Machine-learning estimates, not calculations

CaCd2P2(10-11) (P-3m1) covered by TbAs(100) (Fm-3m) was studied in surrogate r2SCAN+rVV10 (remark: this method failed a lab check: work of separation), where its work of separation equals 0.89 J/m².
Tb(10-10) (P63/mmc) covered by ZrW2(100) (Fd-3m) was studied in surrogate r2SCAN+rVV10, where its work of separation equals 3.65 J/m².
Within surrogate r2SCAN+rVV10, Ti3InN(100) (Pm-3m) covered by LaRh2(100) (Fd-3m) is found to have a work of separation of 3.38 J/m².
Within surrogate r2SCAN+rVV10, W(110) (Im-3m) covered by YPt2(100) (Fd-3m) is found to have a work of separation of 4.18 J/m².